Surrogate-model predictions

crystal, method, remark, W_sep [J m-2]
orthorhombic TiSi (110) on anti-ThCr2Si2-type Gd₂BiO₂ (101), ML-r2SCAN+rVV10, -, 1.57
monoclinic Ba₂TiO₄ (101̄) on anosovite-type Ta₃N₅ (001), ML-r2SCAN+rVV10, -, 1.68
hexagonal Zr₅Al₃C (101̄0) on trigonal Co₂AlSi₂ (112̄0), ML-r2SCAN+rVV10, -, 3.49
Bi(0001) on MoB2(01−12) (rhombohedral MoB2 structure), ML-r2SCAN+rVV10, "this method has passed no lab check, and failed one on pairs that react", 1.44
antifluorite Na₂Te (110) on orthorhombic SrGd₂O₄ (001), ML-r2SCAN+rVV10, -, 0.65
hexagonal Zr (0001) on L12 ThRh₃ (100), ML-r2SCAN+rVV10, -, 5.96
film of Y (0001) on CrB-structured NbB (010), ML-r2SCAN+rVV10, "this method has passed no lab check, and failed one on pairs that react", 3.35
Cmcm ScSi(111) on P42/mnm GeO2(110), ML-r2SCAN+rVV10, this method failed a lab check: work of separation, 1.6
fcc Cu (111) on CsCl-type HoMg (110), ML-r2SCAN+rVV10, -, 2.83
R-3m RbHoO2(10-11) on P-3m1 Nd2O2S(0001), ML-r2SCAN+rVV10, -, 0.87
NaCl-type TbAs (100) on β-Co (110), ML-r2SCAN+rVV10, -, 2.54
P-6m2 LiPd(10-11) on R-3c TeO3(01-12), ML-r2SCAN+rVV10, this method failed a lab check: work of separation, 4.04
orthorhombic PtSi (100) on orthorhombic CuSbS₂ (001), ML-r2SCAN+rVV10, this method failed a lab check: work of separation, 1.78
SnSe (100) [Pnma] on rhombohedral RbSmS₂ (112̄0), ML-r2SCAN+rVV10, -, 0.53
orthorhombic GeSe (001) on cubic GaP (110), ML-r2SCAN+rVV10, -, 0.5
tetragonal TaRu (110) on tetragonal Hf₂Ge (112), ML-r2SCAN+rVV10, -, 3.9